Rough figures, taken from calculations and perturbed at random.

The Em (3D) for B migration by the interstitial mechanism in ZnS (F-43m, zinc-blende, charge -1), according to approximate HSE, is about 0.7 eV.
The predicted migration energy barrier along the [0 1 0] direction for interstitial magnesium diffusion in Al2O3 (C2/m, θ-phase, q=+2), using approximate r²SCAN, is 0.59 eV.
Result for vacancy-assisted diffusion of substitutional sulfur on oxygen sites in GeO2 (P3121, α-quartz, q=+2), approximate HSE level, migration energy barrier along the [0 0 1] direction: about 3.2 eV.
Next is interstitial tungsten diffusion in ZnS (F-43m, zinc-blende, q=0) (remark: The program warned of excitonic_instability at the lowest form or on the highest hop, so an electronic state may not be the lowest; At the highest saddle the closed shell isn't the lowest electronic state; If the spin changes on the way, to 4 unpaired electrons, the barrier in r2SCAN could be as low as 0.61 eV; If the spin changes on the way, to 4 unpaired electrons, the barrier in HSE06 could be as low as 0.64 eV; If the spin changes on the way, to 2 unpaired electrons, the barrier in r2SCAN in the smaller cell could be as low as 0.98 eV), where approximate HSE puts the Em (3D) at 1.17 eV.
Q: What is the approximate r²SCAN migration energy barrier along the [0 0 1] direction for vacancy-assisted diffusion of substitutional tantalum on zirconium sites in ZrO2 (P21/c, monoclinic, q=-3)? A: about 3.50 eV.
This section concerns Fe migration by the interstitial mechanism in LiTaO3 (R3c, rhombohedral, charge +3, unpaired electrons: 5) (remark: If the spin changes on the way, to 3 unpaired electrons, the barrier in r2SCAN could be as low as 2.51 eV), whose Em (3D) in approximate r²SCAN is 2.79 eV.
When vacancy-assisted diffusion of substitutional germanium on indium sites in In2O3 (Ia-3, bixbyite, q=-2) is treated with approximate HSE, the Em (3D) is 1.93 eV.
For the Em (3D) for Zr migration by the interstitial mechanism in SiC (F-43m, 3C, charge +4) (remark: In r2SCAN a form with the displaced host atom further from the guest, or the host further rearranged, lies up to 0.5 eV below the lowest compact form), the approximate HSE value is about 2.8 eV.
The entry for Sb migration by the interstitial mechanism in GeO2 (P3121, α-quartz, charge +3) records the approximate HSE migration energy barrier along the [0 0 1] direction as about 1.0 eV.
Checked the approximate r²SCAN migration energy barrier along the [0 1 0] direction for interstitial bromine diffusion in Al2O3 (C2/m, θ-phase, q=+1) and got about 0.82 eV.
Using approximate r²SCAN, we find that the migration barrier in the (0 0 1) plane for interstitial arsenic diffusion in MoS2 (P63/mmc, bulk 2H, q=0, unpaired electrons: 1) (remark: r2SCAN's barrier changed by -0.16 eV from the smaller supercell to the larger, so it may not be converged in the cell's size; By r2SCAN's final energies the form with 3 unpaired electrons is 0.04 eV lower, but its own barrier failed a test) is about 0.2 eV.
For the Em (3D) for interstitial nitrogen diffusion in AlAs (q=-1), the approximate r²SCAN value is 1.7 eV.
The approximate r²SCAN value of the migration energy barrier along the [0 0 1] direction for vacancy-assisted diffusion of substitutional tantalum on hafnium sites in HfO2 (Pca21, polar orthorhombic, q=-3) is 2.70 eV.
According to approximate r²SCAN, the migration barrier in the (0 0 1) plane for vacancy-assisted diffusion of substitutional gallium on silicon sites in SiC (P63mc, 4H, q=-2, unpaired electrons: 3) (remark: The lowest form has the vacancy as far from the guest as the definition allows, so they may repel, and be kept together only by the definition; At the lowest form or the saddle a carrier is only weakly bound, and spreads over much of the supercell; If the spin changes on the way, to 1 unpaired electrons, the barrier in r2SCAN could be as low as 3.64 eV; If the spin changes on the way, to 1 unpaired electrons, the barrier in HSE06 could be as low as 3.52 eV) equals 3.9 eV.
The short answer is that the approximate r²SCAN Em (3D) for In migration by the vacancy mechanism in CdTe (F-43m, zinc-blende, on Cd's site, paired with a vacancy of Cd, charge -1) is about 0.97 eV.
Based on approximate HSE, the migration energy barrier along the [0 0 1] direction for interstitial gallium diffusion in GeO2 (P42/mnm, rutile, q=+3) is estimated at 0.1 eV.
Approximate r²SCAN | interstitial hafnium diffusion in AlLaO3 (R-3c, rhombohedral, q=+4) (remark: In r2SCAN a form with the displaced host atom further from the guest, or the host further rearranged, lies up to 0.5 eV below the lowest compact form) | Em (3D) | 3.3 eV
The approximate HSE Em (3D) for interstitial fluorine diffusion in ZrO2 (P42/nmc, tetragonal, q=-1) (remark: With this defect the whole of the smaller supercell can distort from the tetragonal structure, and fall in r2SCAN by 0.4 eV) is 1.40 eV.
